Properties predicted by machine learning (not calculations)

crystal & symmetry & system & theory & remark & result \\
\hline
Hg2AgYF8(310) slab & I422 & from the bulk band edges & ML-DFT-HSE06 & - & ionization energy 7.91 eV \\
KTaO3/PbTi0.25Ge0.75O3 heterojunction, (001) orientation, at the in-plane lattice constant of CaZr0.5Ti0.5O3 & - & - & an ML model of a dielectric-dependent hybrid + spin-orbit coupling & this method failed a lab check & valence band offset (KTaO3 relative to PbTi0.25Ge0.75O3) -1.12 eV \\
BeRb2Cl4(011) slab & P2_1/m & - & ML-DFT-r2SCAN & - & ionization energy 6.59 eV \\
CaCuZnMnSe4 & P4/nmm & - & ML-r2SCAN+rVV10 & - & incompressibility 56 GPa \\
Rh6Ni4La2Ca & Cmcm & - & ML-DFT-r2SCAN & - & average linear thermal expansion coefficient at 300 K 10.4 10⁻⁶/K \\
Al2Ni3Pd3 & Pmmm & (112) surface & ML-DFT-r2SCAN & - & γ_surf 1.78 J/m² \\
Al3Sc15Hf24Si9Ge2 & R-3m & - & ML-DFT-r2SCAN & - & plasma energy ħω_p 1.85 eV \\
Sr2Al2Zn3GePd & P-31c & - & ML-DFT-r2SCAN & - & incompressibility 60 GPa \\
SnZnCs2 & I4_1/amd & - & ML-DFT-r2SCAN & - & electron band mass 0.68 m0 \\
a-SiO2/(Sn,Al)O_x/a-HfO2 (Sn:Al = 75:25 in the interlayer) & - & - & ML-DFT-r2SCAN & a learned potential made the glass; this method failed a lab check; the HfO2 is largely crystalline & threshold-voltage change (ΔV_TH) 0.023 V \\
Ca2SrGe3Te6 & C2/m & - & ML-DFT-HSE06 & - & predicted energy gap 1.90 eV \\
Mo(110) on wurtzite-type ZnO(11−20) & - & - & ML-r2SCAN+rVV10 with HSE06 band edges & - & n-type Schottky barrier -0.22 eV \\
Nb2BaLuO6 & P4/mmm & - & ML-r2SCAN, from the Fermi surface & - & mean plasma energy ħω_p 4.24 eV \\
GaAs/GaP heterojunction, (001) orientation, at the in-plane lattice constant of GaAs & - & - & ML-HSE06 + spin-orbit coupling & this method failed a lab check & valence band offset (GaAs relative to GaP) 0.28 eV \\
TiAsTe2 & P63/mmc & - & ML-DFT-r2SCAN & - & shear modulus of elasticity 15.6 GPa \\
P-3m1 TiSe2(0001) on P-6m2 NbN(10-11), fit 2 & - & - & ML-r2SCAN+rVV10 & this method failed a lab check & W_sep 2.22 J/m² \\
Hf3GeO8 & P-43m & F at the O position, at the defect's most favorable μ limit & ML-r2SCAN with HSE06 band edges & further charges may be stable & midgap formation energy 0.28 eV \\
NaLi3Tl4Cd4F24 & P312 & - & ML-DFT-r2SCAN & - & hole effective mass m_p* 5.7 m0 \\
BiSb3O9 & P21/m & - & ML-r2SCAN+rVV10 & - & shear modulus of elasticity 85 GPa \\
amorphous Be0.8Si0.2O1.2 on monolayer MoS2 & - & - & ML-r2SCAN with hybrid band edges & a learned potential made the glass; this method failed a lab check & electron barrier height 3.46 eV \\
GdTlI3Br3 & C2/m & - & ML-DFT-HSE06 & - & clamped-ion dielectric permittivity ε(∞) 4.29 \\
WIn2 & P21/m & neutral In vacancy, In-rich & ML-r2SCAN+rVV10 & - & ΔE_f 1.13 eV \\
L12 Zr3Al & - & - & ML-DFT-r2SCAN & - & electron-phonon resistivity at 300 K 42.9 μΩ cm \\
NiPu6Te5 & C2/m & - & ML-DFT-HSE06 & - & predicted energy gap 0.00 eV \\